Estimated by a model fitted to DFT

| compound | case | functional | result |
|---|---|---|---|
| monoclinic HfO2 | P substituting for O beside Be replacing a Hf atom | ML-predicted HSE06 | binding energy (positive if they attract) (Be_Hf(-2) + P_O(+5) → Be_Hf–P_O(+3)) 5.54 eV |
| 4H-SiC | nearest-neighbor pair of an extra, interstitial copper atom and a lithium atom occupying a carbon site | ML-predicted HSE06 | stabilization energy of the pair in Li_C(-3) + Cu_i(+1) → Li_C–Cu_i(-2) 2.51 eV |
| wurtzite AlN | Mn on the Al site paired with a Se atom occupying a N site | ML-predicted HSE06 | complex binding energy with E_F at the conduction band's bottom 1.07 eV |
| bixbyite In2O3 | 1NN complex of the Mo-on-In substitution with one As atom in place of a host In atom | ML-estimated HSE06 | binding energy when E_F lies at the conduction band's bottom 0.43 eV |